Estimates, from a fitted model

Columns: ML-estimated Debye θ [K]; ML-estimated rigidity modulus [GPa]; ML-estimated linear coefficient of thermal expansion [10⁻⁶/K]; ML-estimated bulk modulus [GPa]; ML-estimated enthalpy of formation [eV atom⁻¹]
GeRu₂ | 360 80 10.0 236 -0.12
EuCr2Te4 | 196 24 12.7 45.6 -0.79
AlTaFe₂ | 519 150 8.0 207 -0.37
Ta₂Re | 309 110 6.0 260 -0.30
Ba₀.₁Sr₀.₉As₂Ni₂ | 238 30 17.5 60 -0.69
BiZrIr | 253 64 7.5 149 -0.81
NaCuTaO4 | 389 53 10.8 102 -2.27
Ba3H6Ir | 219 18 15.2 37.7 -0.60